Estimates for ideal, clean interfaces

BeO (10-10) [P6_3mc]/RbMnF3 (100) [Pm-3m] | ML-predicted r²SCAN+rVV10 | ideal work of separation (W_sep): 1.26 J m-2
MoSi2 (001) [I4/mmm]/TiSi (210) [Pnma] | ML-predicted r²SCAN+rVV10 | ideal work of separation (W_sep): 2.64 J m-2
Nb2C (100) [Pnma]/PtTe (0001) [R-3m] | ML-predicted r²SCAN+rVV10 | ideal work of separation (W_sep): 2.02 J m-2
Fm-3m HoTe(100) on P63/mmc C(0001) | ML-predicted r²SCAN+rVV10 | ideal work of separation (W_sep): 0.36 J m-2
Ga2O3 (01-12) [R-3c]/CaWO4 (001) [I4_1/a] | ML-predicted r²SCAN+rVV10 | ideal work of separation (W_sep): 1.63 J m-2
SrHg (100) [Pm-3m]/AgLaOS (001) [P4/nmm] | ML-predicted r²SCAN+rVV10 (remark: this method failed a lab check: work of separation) | ideal work of separation (W_sep): 2.34 J m-2
Sb (0001) in contact with Ta2B (101) (CuAl2 structure) | ML-predicted r²SCAN+rVV10 (remark: this method has passed no lab check, and failed one on pairs that react) | separation work: 2.36 J m-2
Pt3Ge (101) [I4/mcm]/SrMg2Bi2 (0001) [P-3m1] | ML-predicted r²SCAN+rVV10 (remark: this method failed a lab check: work of separation) | ideal work of separation (W_sep): 1.78 J m-2
Mo3Si (100) [Pm-3n]/AgYTe2 (001) [P-42_1m] | ML-predicted r²SCAN+rVV10 (remark: this method failed a lab check: work of separation) | ideal work of separation (W_sep): 1.95 J m-2
Sr (111) in contact with NiSi (011) (MnP structure) | ML-predicted r²SCAN+rVV10 (remark: this method has passed no lab check, and failed one on pairs that react) | separation work: 2.23 J m-2
Pbcn V2C(110) on Cmcm ZrSi(001) | ML-predicted r²SCAN+rVV10 | ideal work of separation (W_sep): 3.58 J m-2
Ir (001) in contact with MgF2 (100) (rutile structure) | ML-predicted r²SCAN+rVV10 (remark: this method failed a lab check: a work of adhesion's change between two substrates) | separation work: 0.53 J m-2
Ti (10-11) [P6_3/mmc]/YB4 (100) [P4/mbm] | ML-predicted r²SCAN+rVV10 | ideal work of separation (W_sep): 3.45 J m-2
Li (110) [Im-3m]/CsCuO (100) [Cmcm] | ML-predicted r²SCAN+rVV10 (remark: this method failed a lab check: work of separation) | ideal work of separation (W_sep): 0.73 J m-2
Cu (110) [Fm-3m]/MoC (11-20) [P-6m2] | ML-predicted r²SCAN+rVV10 | ideal work of separation (W_sep): 3.31 J m-2
Si3N4 (10-10) [P31c]/RbCl (110) [Fm-3m] | ML-predicted r²SCAN+rVV10 | ideal work of separation (W_sep): 1.12 J m-2
SrGa4 (112) [I4/mmm]/MoP (0001) [P-6m2] | ML-predicted r²SCAN+rVV10 | ideal work of separation (W_sep): 3.19 J m-2
CoSn2 (100) [I4/mcm]/RbBr (110) [Fm-3m] | ML-predicted r²SCAN+rVV10 (remark: this method failed a lab check: work of separation) | ideal work of separation (W_sep): 0.31 J m-2
Co (110) [Fm-3m]/NiAs (10-10) [P6_3/mmc] | ML-predicted r²SCAN+rVV10 | ideal work of separation (W_sep): 3.08 J m-2
NiGe (101) [Pnma]/TiS3 (001) [P2_1/m] | ML-predicted r²SCAN+rVV10 (remark: this method failed a lab check: work of separation) | ideal work of separation (W_sep): 1.12 J m-2
NdPt2 (110) [Fd-3m]/TiRu (110) [Pm-3m] | ML-predicted r²SCAN+rVV10 | ideal work of separation (W_sep): 3.77 J m-2
SiC (111)B [F-43m]/HfO2 (111) [Fm-3m] | ML-predicted r²SCAN+rVV10 | ideal work of separation (W_sep): 1.94 J m-2
SiTe2 (10-10) [P-3m1]/MoP2 (111) [Cmc2_1] | ML-predicted r²SCAN+rVV10 | ideal work of separation (W_sep): 1.12 J m-2
ZnGa2O4 (111) [Fd-3m]/SrZnO2 (001) [Pnma] | ML-predicted r²SCAN+rVV10 | ideal work of separation (W_sep): 2.03 J m-2